Approximate values: calculated results with some random noise added.

For the complex binding energy (positive means attraction) for neutral pair from neutral constituents of a defect pair of Be incorporated on the Al sublattice and Hf incorporated on the Al sublattice in aluminium nitride, approximate DFT-HSE06 yields 4.27 eV.
The approximate DFT-HSE06 data give the metastable (5+/4+) level's depth below the conduction band minimum for a defect pair of C incorporated on the O sublattice and F incorporated on the O sublattice in beta-gallium sesquioxide (No. 12) (remark: C_O–F_O(+5) may not be converged) as 2.2 eV.
In the case of the in-film As-on-Si substitution with 2 Ti and 2 Si neighbours at the a-Ti0.50Si0.50-on-Si contact (site 1, wide sample 9), the energy change on segregation from the bulk from approximate HSE06 + SOC is about -0.99 eV.
The short answer is that the approximate DFT-HSE06 complex binding energy (positive means attraction) for neutral pair from neutral constituents for a defect pair of Fe incorporated on the Ga sublattice and P incorporated on the N sublattice in gallium mononitride is 0.23 eV.
The value we adopt for the approximate HSE06 + SOC change in electron Schottky barrier height of B_Si at the a-Ti0.50Si0.50/Si contact (sample 11, plane 1, site 1, neighbours: 3 Ti, 3 Si) is about 0.1 eV.
Within approximate r²SCAN+rVV10 with HSE06 band edges, the barrier height Φ_Bp for monolayer WS2 on Ir(110) (remark: this method failed a lab check: a barrier's change between two contacts, against spectra) comes to 0.9 eV.
The predicted complex binding energy (positive means attraction) for neutral pair from neutral constituents for In on Ga's site next to interstitial Li in wurtzite GaN (P63mc), using approximate DFT-HSE06, is 0.32 eV.
The approximate DFT-HSE06 (−/2−) level relative to the valence band maximum for O on C's site next to O on C's site in C (Fd-3m) is about 4.8 eV.
As for an In0.6875Ga0.3125P/Al0.75Ga0.25As heterostructure, coherently strained to (001)-oriented In0.6875Ga0.3125P, the conduction band step from the first layer to the second layer with approximate HSE06 + SOC comes out at about 0.31 eV.
For a defect pair of Ag incorporated on the Zn sublattice and F incorporated on the O sublattice in zinc monoxide, the complex binding energy (positive means attraction) for Fermi level at the conduction band minimum expected from approximate DFT-HSE06 is about 1.2 eV.
System: a defect pair of B incorporated on the Si sublattice and Mg incorporated on the Si sublattice in alpha-quartz silicon(IV) oxide (No. 154) (remark: the host may rearrange around Mg_Si(0)); functional: approximate DFT-HSE06; complex binding energy (positive means attraction) for neutral pair from neutral constituents: about 2.72 eV.
Approximate HSE06 + SOC predicts the valence band step from the second layer to the first layer for a Si0.09375Ge0.90625/Si0.6875Ge0.21875Sn0.09375 heterostructure, coherently strained to (001)-oriented Ge to be 0.2 eV.
We consider orthorhombic SrV2O6(100) deposited on rhombohedral Sr2NI(0001), for which the approximate r²SCAN+rVV10 ideal work of separation (W_sep) is about 0.71 J/m2.
Note on vacancy-mediated vanadium diffusion on the Cu sublattice in copper: solute-vacancy binding energy (positive = attractive) with approximate DFT-r2SCAN is 0.02 eV.
The approximate r²SCAN+rVV10 value of the ideal work of separation (W_sep) for I4/mmm SrO2(001) on P63/mmc MoTe2(0001) is about 0.50 J/m2.
